Estimated by a model fitted to DFT

## Ta2GaC (0001) on a Cr (100) substrate
ML-r²SCAN+rVV10 results
work of separation: 3.97 J/m²

## Ti2AlC (0001) on a ScB12 (110) substrate
ML-r²SCAN+rVV10 results
work of separation: 5.67 J/m²

## Cu (100) on a MgPd (110) substrate
ML-r²SCAN+rVV10 results
work of separation: 2.75 J/m²

## ThTe (110) on a Bi2Te2Se (0001) substrate
ML-r²SCAN+rVV10 results
remark: this method failed a lab check: work of separation
work of separation: 0.94 J/m²

## La(001) on Zr-ended ZrB2(0001) (aluminium diboride structure)
ML-r²SCAN+rVV10 results
remark: this method has passed no lab check, and failed one on pairs that react
work of separation: 2.49 J/m²

## Pd (001)/TaN-terminated Ta2N (10−11)
ML-r²SCAN+rVV10 results
remark: this method has passed no lab check, and failed one on pairs that react
work of separation: 3.76 J/m²

## RuAl (110)/WO3 (−101)
ML-r²SCAN+rVV10 results
remark: this method failed a lab check: a work of adhesion's change between two substrates
work of separation: 1.1 J/m²

## HfTe5 (010) on a Nb (110) substrate
ML-r²SCAN+rVV10 results
work of separation: 1.78 J/m²

## CaCO3 (10-14) on a KO (111) substrate
ML-r²SCAN+rVV10 results
work of separation: 0.4 J/m²

## P-3m1 TiSe2(0001) on Pm-3m Sc3InN(100)
ML-r²SCAN+rVV10 results
work of separation: 1.81 J/m²

## I4/mcm Ta2B(211) on Pm-3m SrMg(100)
ML-r²SCAN+rVV10 results
work of separation: 2.46 J/m²

## TiC (100) on a BaS3 (001) substrate
ML-r²SCAN+rVV10 results
remark: this method failed a lab check: work of separation
work of separation: 1.06 J/m²

## Cr3C2 (001) on a Pr (0001) substrate
ML-r²SCAN+rVV10 results
work of separation: 3.29 J/m²

## NiAl (110) on a CuS2 (110) substrate
ML-r²SCAN+rVV10 results
work of separation: 1.86 J/m²

## SbI3 (10-11) on a MgSc2S4 (100) substrate
ML-r²SCAN+rVV10 results
work of separation: 0.65 J/m²

## ScNiBi (100) on a PbCl2 (100) substrate
ML-r²SCAN+rVV10 results
work of separation: 0.99 J/m²